ML estimates for possibly hypothetical materials (not simulated directly)

- CoPt(001)/BeSe(110) interface, fit 2: ML-r2SCAN+rVV10 with HSE06 band edges (remark: this method failed a lab check) electron barrier 1.51 eV
- MgSe2 (Pa-3), (100)-oriented surface: ML-r2SCAN+rVV10 ionization potential 5.66 eV